Properties predicted by machine learning for known or invented materials.

ML-HSE06 run on F6 Hg1 In1 Li1 (P2_1/m, No. 11) finished: predicted lowest direct energy gap with spin–orbit effects = 4.45 eV
ML-r2SCAN run on La1 Sb1 Sn1 Te2 (P4mm, No. 99) finished: hyperbolic bandwidth = 0.043 eV
ML-r2SCAN run on As2 Ca1 Ni1 (Cmcm, No. 63) finished: light transmittance τv of a 10 nm layer = 38.8 %
ML-r2SCAN+U run on F6 Fe1 Mo1 (Pm-3n, No. 223) finished: gap to the next-higher conduction band in the same spin channel = 0.04 eV
ML-r2SCAN run on Pb1 Te1 Tm2 (I4_1/amd, No. 141) finished: vibrational free energy F_vib at T = 100 K = 8.9 meV atom⁻¹
ML-r2SCAN, against HSE06's band edges run on Gd1 Nb1 O4 (C2/c, No. 15), Nb_{O} center finished: distance of the deepest charge transition level from the closer band edge = 2.04 eV
ML-r2SCAN run on Cu1 Ga1 O1 Sb1 (P4/nmm, No. 129) finished: real dielectric function ε1(633 nm) = 2.1
ML-r2SCAN run on HgSrGe2As4 (I-4) finished: maximum piezoelectric energy-harvesting figure of merit (FOM) = 2.36 GPa
ML-r2SCAN run on Au6 Ca1 Lu1 (Pmm2, No. 25) finished: hyperbolic bandwidth = 0.000 eV
ML-r2SCAN+rVV10 run on R3m InSe(0001) on I4/mmm Ca4P2O(001), fit 2 finished: interfacial dipole shift = 0.82 eV
ML-r2SCAN run on Ba2 Ge1 Se2 Te2 Zn1 (Pmn2_1, No. 31), calculated at 300 K finished: percentage contribution of four-phonon processes to the scattering of heat-carrying phonons = 10.1
ML-r2SCAN+rVV10 with HSE06 band edges run on tetragonal BiOF (001) covered by rhombohedral Al4C3 (0001) finished: band offset CBM(Al4C3) − CBM(BiOF) = 1.37 eV
ML-HSE06 run on GaInSeS2 (P21/m) finished: density = 4.26 g/cm³
ML-r2SCAN+rVV10 run on Cmcm ZrSi2(021) on Pnma LaAsTe(001) finished: interfacial dipole shift = 1.16 eV
ML-r2SCAN run on Ba2SnO2Se2 (I4/mmm), at 300 K finished: κ-weighted median phonon relaxation time = 9.5 ps
ML-r2SCAN+U run on Mo1 O6 Sr2 Ta1 (P2_1/c, No. 14) finished: predicted volume deformation potential of the band gap aV = 2.81 eV